Surrogate-model predictions

Q: What does ML-r²SCAN+rVV10 give for Mo₂N(001)/NiO(100) (remark: this method failed a lab check: work of separation)?
A: The ideal work of separation (W_sep) is 3 J m-2.